Approximate values from a learned model for known or invented materials.

We ran ML-DFT (r2SCAN) on cubic Li9Nb4Si7 (I23) and found that its bulk elastic modulus is 81 GPa.
When orthorhombic YSn2 (Fddd) is calculated with ML-r2SCAN+rVV10, the bulk elastic modulus is 66 GPa.
We ran ML-r2SCAN+rVV10 on triclinic Ga4Ge3O12 (P-1) and found that its bulk elastic modulus is 212 GPa.
When orthorhombic Ba2Na4Sn3O9 (Pbcn) is calculated with ML-DFT (r2SCAN), the bulk elastic modulus is 60 GPa.